Surrogate-model predictions

| formula | functional | remark | work of separation [J/m²] |
|---|---|---|---|
| film of orthorhombic Bi<sub>2</sub>SiO<sub>5</sub>(110) on α-SeO<sub>2</sub>(100) | ML-r2SCAN+rVV10 | - | 0.4 |
| film of AuCu3-type TmIn<sub>3</sub>(111) on A15 Cr<sub>3</sub>Si(110) | ML-r2SCAN+rVV10 | - | 3.3 |
| film of hexagonal Cd(0001) on hexagonal Ru(10-10) | ML-r2SCAN+rVV10 | - | 2.8 |
| interface between Al(001) and RuO<sub>2</sub>(110) | ML-r2SCAN+rVV10 | this method has passed no lab check, and failed one on pairs that react | 3.8 |
| Pnma ZrPtGe(101) on Fm-3m PaAs(100) | ML-r2SCAN+rVV10 | - | 2.1 |
| film of hexagonal BeO(11-20) on palmierite-type Sr<sub>3</sub>V<sub>2</sub>O<sub>8</sub>(0001) | ML-r2SCAN+rVV10 | - | 0.6 |
| film of trigonal Ta<sub>2</sub>C(0001) on hexagonal NbN(10-11) | ML-r2SCAN+rVV10 | - | 4.6 |
| film of B2 TbMg(110) on hexagonal GaN(11-20) | ML-r2SCAN+rVV10 | this method failed a lab check: work of separation | 2.5 |
| film of orthorhombic LiC(011) on tetragonal ZnF<sub>2</sub>(100) | ML-r2SCAN+rVV10 | - | 0.7 |
| P4/mmm FePt(101) on Pm-3m PaIr3(110) | ML-r2SCAN+rVV10 | - | 3.9 |
| film of cubic CdTe(110) on orthorhombic ThSe<sub>2</sub>(100) | ML-r2SCAN+rVV10 | - | 0.3 |
| F-43m BeS(111)B on R3m InSe(0001) | ML-r2SCAN+rVV10 | - | 0.4 |
| I4/mmm Ba2ZnN2(001) on F-43m AlP(110) | ML-r2SCAN+rVV10 | - | 0.9 |
| film of cubic LaPt<sub>2</sub>(110) on fcc Al(110) | ML-r2SCAN+rVV10 | - | 3.5 |
| film of tetragonal Sr<sub>2</sub>Nb<sub>5</sub>O<sub>9</sub>(001) on CsCl-type TmTl(110) | ML-r2SCAN+rVV10 | - | 2 |
| Pm-3m VIr3(110) on P6/mmm HfB2(0001) | ML-r2SCAN+rVV10 | - | 6.5 |
| film of tetragonal Ta<sub>2</sub>B(211) on cubic ScAl<sub>3</sub>(110) | ML-r2SCAN+rVV10 | - | 3.4 |
| film of rock-salt NaH(100) on hexagonal MoSe<sub>2</sub>(0001) | ML-r2SCAN+rVV10 | - | 0.3 |
| film of cubic TbHg(111) on hexagonal YCu<sub>5</sub>(11-21) | ML-r2SCAN+rVV10 | - | 2.6 |
| film of fcc Ag(100) on hexagonal NiSb(0001) | ML-r2SCAN+rVV10 | - | 2.4 |
| film of cubic FeCo(110) on hexagonal K<sub>3</sub>Sb(10-10) | ML-r2SCAN+rVV10 | this method failed a lab check: work of separation | 0.9 |
| film of tetragonal InGaSb<sub>2</sub>(001) [zincblende (100)] on cubic BaS(100) | ML-r2SCAN+rVV10 | - | 0.7 |
| film of hexagonal MnBi(10-10) on rhombohedral LaAlO<sub>3</sub>(10-14) | ML-r2SCAN+rVV10 | this method failed a lab check: work of separation | 0.9 |
| film of rock-salt MgO(100) on cubic InSb(100) | ML-r2SCAN+rVV10 | - | 0.4 |